Estimated by a model fitted to DFT

formula; theory; remark; result
MgRh2O4(111) grown on CaWO4(101); ML-estimated r2SCAN+rVV10; -; ideal work of separation (W_sep) 1.69 J m-2
LaGaO3(100) (orthorhombic perovskite type)–Au(111) interface; ML-estimated r2SCAN+rVV10; this method failed a lab check: a work of adhesion's change between two substrates; separation work 0.83 J m-2
AlSb(110) grown on PbS(110); ML-estimated r2SCAN+rVV10; -; ideal work of separation (W_sep) 1.15 J m-2
TiSi2(010) [Cmcm] grown on ZrSi(010); ML-estimated r2SCAN+rVV10; -; ideal work of separation (W_sep) 2.96 J m-2
P6/mmm MgB2(0001) on Pm-3m PdCu3(100); ML-estimated r2SCAN+rVV10; -; ideal work of separation (W_sep) 4.16 J m-2
Pm-3m HfRu(100) on Pnma PbCl2(100); ML-estimated r2SCAN+rVV10; this method failed a lab check: work of separation; ideal work of separation (W_sep) 1.72 J m-2
CuAl(11-2) grown on TaB(001); ML-estimated r2SCAN+rVV10; -; ideal work of separation (W_sep) 4.04 J m-2
In(101) grown on CeO2(111); ML-estimated r2SCAN+rVV10; this method failed a lab check: work of separation; ideal work of separation (W_sep) 0.85 J m-2